Estimated by a model fitted to DFT

Q: What does estimated DFT-HSE06 give for In on Si's site next to Ti on Si's site in beta-Si3N4 (P63/m) (remark: shallow levels aren't counted)?
A: The (2-/1-) thermodynamic transition level below the conduction band edge is 1.54 eV.

Task: estimate the surrogate DFT-HSE06 result for a pair made of Sc at the Si position and Ag at the Si position in alpha-quartz silica (remark: shallow levels aren't counted).
Answer: (4-/3-) thermodynamic transition level below the conduction band edge 2.66 eV

Q: What does estimated DFT-HSE06 give for a pair made of an interstitial Ni atom and C at the Al position in alpha-alumina (remark: shallow levels aren't counted)?
A: The (1+/2+) thermodynamic transition level below the conduction band edge is 5.19 eV.